Neural-network predictions for known or invented materials (not simulated directly)

When Si vacancy in NbIrSi (F-43m) is calculated with ML-DD-RSH-CAM (remark: further charges may be stable), the (1+/0) level relative to the valence band maximum is 0.50 eV.
When amorphous Sb93Al7 oxide is calculated with an ML model of a learned potential, the specific mass is 4.33 g/cm³.
When SrCO3(101) covered by Nb(100) is calculated with ML-r²SCAN+rVV10 with HSE06 band edges (remark: this method failed a lab check), the electron barrier height is 1.46 eV.
When C10H7F3W2O2 (P21) is calculated with ML-r²SCAN+rVV10, the me* is 6.2 m0.